Surrogate-model predictions

Compound, Theory, Remark, Result
film of β-Ta2N(0001) on L12 NbIr3(111), ML-r2SCAN+rVV10, -, work per unit area to separate the interface into two free surfaces 6.03 J/m²
film of tetragonal InGaAs2(100) [zincblende (110)] on double perovskite tricalcium tungstate (10-1), ML-r2SCAN+rVV10, -, work per unit area to separate the interface into two free surfaces 1.11 J/m²
film of C15 YNi2(111) on cubic yttrium antimonide (100), ML-r2SCAN+rVV10, -, work per unit area to separate the interface into two free surfaces 1.93 J/m²
film of fcc palladium(111) on orthorhombic Sr3GeO(001), ML-r2SCAN+rVV10, this method failed a lab check: work of separation, work per unit area to separate the interface into two free surfaces 2 J/m²
beryllium(0001) in contact with lanthanum indate (100) (orthorhombic perovskite type), ML-r2SCAN+rVV10, this method failed a lab check: a work of adhesion's change between two substrates, reversible work per unit area to separate the interface into two free surfaces 1.93 J/m²
F-43m TmNiSb(110) on I4mm BaSrTi2O6(100) [perovskite (110)], ML-r2SCAN+rVV10, -, work per unit area to separate the interface into two free surfaces 1.67 J/m²
film of hexagonal Hf5Ge3(10-10) on cubic thallium bromide (110), ML-r2SCAN+rVV10, this method failed a lab check: work of separation, work per unit area to separate the interface into two free surfaces 1.48 J/m²
film of tetragonal Zr2Ni(211) on 1T-PdTe2(0001), ML-r2SCAN+rVV10, -, work per unit area to separate the interface into two free surfaces 2.87 J/m²
film of cubic Ta3Al2C(100) on rhombohedral barium hexafluorosilicate (10-10), ML-r2SCAN+rVV10, this method failed a lab check: work of separation, work per unit area to separate the interface into two free surfaces 0.8 J/m²
film of tetragonal AgLaOS(001) on palmierite-type barium orthovanadate (0001), ML-r2SCAN+rVV10, -, work per unit area to separate the interface into two free surfaces 0.8 J/m²
Al3Sc(111) in contact with lithium oxide (110) (antifluorite type), ML-r2SCAN+rVV10, this method failed a lab check: a work of adhesion's change between two substrates, reversible work per unit area to separate the interface into two free surfaces 1.33 J/m²
P63/mcm Ti5Si3(10-11) on P-3m1 CaMg2Bi2(10-11), ML-r2SCAN+rVV10, this method failed a lab check: work of separation, work per unit area to separate the interface into two free surfaces 1.59 J/m²
film of tantalum nitride (10-10) (P-6m2) on orthorhombic Sr3Sn2O7(100), ML-r2SCAN+rVV10, this method failed a lab check: work of separation, work per unit area to separate the interface into two free surfaces 1.22 J/m²
film of orthorhombic nickel monosilicide (001) on orthorhombic scandium monogermanide (111), ML-r2SCAN+rVV10, -, work per unit area to separate the interface into two free surfaces 2.55 J/m²
Fd-3m YNi2(100) on Fm-3m Pb(110), ML-r2SCAN+rVV10, -, work per unit area to separate the interface into two free surfaces 2.14 J/m²
film of cubic iridium(100) on tetragonal CdZnTe2(100) [zincblende (110)], ML-r2SCAN+rVV10, this method failed a lab check: work of separation, work per unit area to separate the interface into two free surfaces 2.3 J/m²
film of rhombohedral indium fluoride (11-20) on tetragonal tin dioxide (110), ML-r2SCAN+rVV10, -, work per unit area to separate the interface into two free surfaces 1.59 J/m²
P-421c Pd4Se(001) on P63mc GaN(10-10), ML-r2SCAN+rVV10, this method failed a lab check: work of separation, work per unit area to separate the interface into two free surfaces 2.33 J/m²
film of tetragonal titanium diantimonide (110) on hexagonal Ru7B3(10-10), ML-r2SCAN+rVV10, -, work per unit area to separate the interface into two free surfaces 3.52 J/m²
R-3m Y2C(0001) on P63mc CdBr2(0001), ML-r2SCAN+rVV10, this method failed a lab check: work of separation, work per unit area to separate the interface into two free surfaces 1.84 J/m²
film of hexagonal Hf5Ge3(10-10) on fcc lead(100), ML-r2SCAN+rVV10, -, work per unit area to separate the interface into two free surfaces 2.19 J/m²
film of pyrite-type palladium diarsenide (110) on hexagonal SrAs(10-10), ML-r2SCAN+rVV10, this method failed a lab check: work of separation, work per unit area to separate the interface into two free surfaces 1.69 J/m²
film of hexagonal Nb3S4(10-10) on mullite-type Bi2Al4O9(100), ML-r2SCAN+rVV10, this method failed a lab check: work of separation, work per unit area to separate the interface into two free surfaces 1.36 J/m²
film of hexagonal nickel arsenide (10-11) on trigonal zirconium ditelluride (0001), ML-r2SCAN+rVV10, -, work per unit area to separate the interface into two free surfaces 0.91 J/m²